Estimates for ideal, clean interfaces

Within ML-r2SCAN+rVV10, the YGe<sub>3</sub>(010) (Cmcm)/Bi<sub>2</sub>In<sub>4</sub>S<sub>9</sub>(100) (P2<sub>1</sub>/m) interface (remark: this method failed a lab check: work of separation) is found to have a work of separation of 1.44 J/m².
Within ML-r2SCAN+rVV10, C2/m NbAs2(001) on Pm-3m KZnF3(110) (remark: this method failed a lab check: work of separation) is found to have a work of separation of 1.13 J/m².
Within ML-r2SCAN+rVV10, the LuPd(110) (Pm-3m)/Ru(0001) (P6<sub>3</sub>/mmc) interface is found to have a work of separation of 3.88 J/m².
the MoP(0001) (P-6m2)/Na<sub>2</sub>HgO<sub>2</sub>(001) (I4/mmm) interface was studied in ML-r2SCAN+rVV10 (remark: this method failed a lab check: work of separation), where its work of separation equals 2.92 J/m².
the ThN(100) (Fm-3m)/TaB(111) (Cmcm) interface was studied in ML-r2SCAN+rVV10, where its work of separation equals 2.86 J/m².
Within ML-r2SCAN+rVV10, the KMgF<sub>3</sub>(110) (Pm-3m)/BaO<sub>2</sub>(001) (I4/mmm) interface is found to have a work of separation of 0.5 J/m².
P-4m2 AlInAs2(100) [zincblende (110)] on I4/mmm SrO2(001) was studied in ML-r2SCAN+rVV10, where its work of separation equals 1.37 J/m².
Within ML-r2SCAN+rVV10, the PdTe<sub>2</sub>(0001) (P-3m1)/K<sub>2</sub>PdCl<sub>4</sub>(100) (P4/mmm) interface (remark: this method failed a lab check: work of separation) is found to have a work of separation of 0.16 J/m².
the PdSi(011) (Pnma)/TiSb<sub>2</sub>(101) (I4/mcm) interface was studied in ML-r2SCAN+rVV10, where its work of separation equals 1.69 J/m².
the Pb(100) (Fm-3m)/Fe<sub>3</sub>Al<sub>2</sub>Si<sub>4</sub>(001) (Cmcm) interface was studied in ML-r2SCAN+rVV10, where its work of separation equals 1.82 J/m².
Within ML-r2SCAN+rVV10, the Ca<sub>4</sub>Sb<sub>2</sub>O(001) (I4/mmm)/CdAs<sub>2</sub>O<sub>6</sub>(10-10) (P-31m) interface is found to have a work of separation of 1.43 J/m².
Within ML-r2SCAN+rVV10, the Nb<sub>3</sub>Se<sub>4</sub>(10-10) (P6<sub>3</sub>/m)/Fe(110) (Im-3m) interface is found to have a work of separation of 1.99 J/m².
the Ca(111) (Fm-3m)/RbNdSe<sub>2</sub>(10-14) (R-3m) interface was studied in ML-r2SCAN+rVV10 (remark: this method failed a lab check: work of separation), where its work of separation equals 0.76 J/m².
Within ML-r2SCAN+rVV10, the HoTl(110) (Pm-3m)/Rb<sub>2</sub>PtC<sub>2</sub>(10-10) (P-3m1) interface (remark: this method failed a lab check: work of separation) is found to have a work of separation of 0.45 J/m².
Within ML-r2SCAN+rVV10, CuZn(110) on LaPO4(010) (monazite structure) (remark: this method failed a lab check: a work of adhesion's change between two substrates) is found to have a work of separation of 0.51 J/m².
Within ML-r2SCAN+rVV10, P-3m1 TiSe2(0001) on P4/mbm Mo3B2(201) is found to have a work of separation of 1.35 J/m².
the GaN(110) (F-43m)/BN(110) (F-43m) interface was studied in ML-r2SCAN+rVV10, where its work of separation equals 0.96 J/m².
the HfSi(001) (Pnma)/CuTe(001) (Pmmn) interface was studied in ML-r2SCAN+rVV10, where its work of separation equals 0.88 J/m².
the Pt<sub>2</sub>Ge<sub>3</sub>(100) (Pnma)/LuPO<sub>4</sub>(100) (I4<sub>1</sub>/amd) interface was studied in ML-r2SCAN+rVV10 (remark: this method failed a lab check: work of separation), where its work of separation equals 0.77 J/m².
Within ML-r2SCAN+rVV10, the Pt<sub>2</sub>Si(112) (I4/mmm)/Co<sub>2</sub>MnGa(110) (Fm-3m) interface is found to have a work of separation of 3.92 J/m².
the CoPt(101) (P4/mmm)/Cu<sub>2</sub>O(111) (Pn-3m) interface was studied in ML-r2SCAN+rVV10 (remark: this method failed a lab check: work of separation), where its work of separation equals 2.14 J/m².
the Ta<sub>2</sub>GaC(0001) (P6<sub>3</sub>/mmc)/Ca<sub>3</sub>SnO(110) (Pm-3m) interface was studied in ML-r2SCAN+rVV10 (remark: this method failed a lab check: work of separation), where its work of separation equals 1.5 J/m².
Within ML-r2SCAN+rVV10, the CaMoO<sub>4</sub>(001) (scheelite type)/La(001) interface (remark: this method failed a lab check: a work of adhesion's change between two substrates) is found to have a work of separation of 1.59 J/m².
Within ML-r2SCAN+rVV10, the CoPt(101) (P4/mmm)/NbTe<sub>4</sub>(111) (P4/mcc) interface is found to have a work of separation of 1.86 J/m².
Within ML-r2SCAN+rVV10, the TaNi<sub>2</sub>(112) (I4/mmm)/TiTe<sub>2</sub>(0001) (P-3m1) interface is found to have a work of separation of 1.73 J/m².
Within ML-r2SCAN+rVV10, R-3m Ti8C5(01-15) on 4H SiC(10-10) (remark: this method failed a lab check: work of separation) is found to have a work of separation of 4.57 J/m².
Pnma Sb2S3(100) on Pm-3m K3OI(100) was studied in ML-r2SCAN+rVV10, where its work of separation equals 0.79 J/m².
Within ML-r2SCAN+rVV10, the Mg<sub>2</sub>SiO<sub>4</sub>(101) (Pnma)/Li<sub>3</sub>PO<sub>4</sub>(101) (Pnma) interface is found to have a work of separation of 1.66 J/m².
the RuB<sub>2</sub>(110) (ruthenium diboride type)/In(101) interface was studied in ML-r2SCAN+rVV10 (remark: this method has passed no lab check, and failed one on pairs that react), where its work of separation equals 1.8 J/m².
Within ML-r2SCAN+rVV10, the CoGa<sub>3</sub>(111) (P4<sub>2</sub>/mnm)/Li(111) (Im-3m) interface is found to have a work of separation of 1.99 J/m².
Within ML-r2SCAN+rVV10, the ZrGe<sub>2</sub>(010) (Cmcm)/Ir<sub>3</sub>Ge<sub>7</sub>(100) (Im-3m) interface is found to have a work of separation of 2.68 J/m².
Pm-3m LaAlO3(110) on Pnma LaFeO3(100) was studied in ML-r2SCAN+rVV10, where its work of separation equals 3.5 J/m².